ML-r2SCAN+U and HSE06 gives copper pyrophosphate (Cu2P2O7) in P21/c an electronic polarisability of 12.0 Å³ per formula unit.
ML-r2SCAN+U and HSE06 predicts that PtNiMgO4 in Imma has an electronic polarisability of 10.3 Å³ per formula unit.
ML-r2SCAN gives Ac4Bi2BaO10 in P21/c an electronic polarisability of 41.3 Å³ per formula unit.
ML-PBEsol+U gives V2NiTe2O10 in P-1 an electronic polarisability of 27.4 Å³ per formula unit.
ML-r2SCAN+U and HSE06 predicts that SrNi(SeO4)2 in R-3 has an electronic polarisability of 14.9 Å³ per formula unit.
ML-HSE06 predicts that SrNiRhO3F in P-6 has an electronic polarisability of 10.8 Å³ per formula unit.
ML-r2SCAN gives NbCoO4 in C2/m an electronic polarisability of 10.2 Å³ per formula unit.
ML-r2SCAN and r2SCAN+rVV10 predicts that Zr3Ba2S8 in R-3c has an electronic polarisability of 54.9 Å³ per formula unit.
ML-r2SCAN+U and HSE06 predicts that AgFe(SO4)2 in C2/m has an electronic polarisability of 15.5 Å³ per formula unit.
ML-r2SCAN gives Al4MgAs4S in R3m an electronic polarisability of 36.2 Å³ per formula unit.
ML-r2SCAN predicts that Sr3LiSb2Br in Pnma has an electronic polarisability of 36.3 Å³ per formula unit.
ML-HSE06 predicts that CdSr2Se2S in P-1 has an electronic polarisability of 23.4 Å³ per formula unit.
ML-HSE06 predicts that LiInSi in F-43m has an electronic polarisability of 11.2 Å³ per formula unit.
ML-HSE06 predicts that MnCr2GeS6 in R3 has an electronic polarisability of 33.1 Å³ per formula unit.
ML-HSE06 gives Rb2SrSe2O8 in R-3m an electronic polarisability of 17.6 Å³ per formula unit.
ML-r2SCAN and r2SCAN+rVV10 gives Gd4Sb6Se15 in C2/m an electronic polarisability of 85 Å³ per formula unit.